Surrogate-model predictions

ML-HSE06 run on monoclinic ZrO2 (space group P21/c), Ag on Zr's site next to Ge on Zr's site finished: pair binding energy (Ag_Zr(0) + Ge_Zr(0) → Ag_Zr–Ge_Zr(0)) = 0.67 eV
ML-estimated HSE06 run on wurtzite ZnO, nearest-neighbour pair of the Ga-on-O substitution and substitutional Al on the Zn site finished: binding energy (positive if they attract) (Al_Zn(+1) + Ga_O(+3) → Al_Zn–Ga_O(+4)) = -1.46 eV
estimated HSE06 run on β-Si3N4 (space group P63/m), nearest-neighbor pair of an In_Si substitution and substitutional Hf on the Si sublattice finished: neutral-state association energy = 0.08 eV
ML-predicted HSE06 run on rutile (TiO2), Zn_Ti-Be_i complex finished: binding energy, neutral complex from neutral partners = 5.76 eV